Estimated by a model fitted to DFT

ML-predicted r²SCAN+rVV10 run on V3S(110) grown on rhombohedral lanthanum aluminate (10-14) (remark: this method failed a lab check: work of separation) finished: work per unit area to separate the interface into two free surfaces = 1.79 J/m^2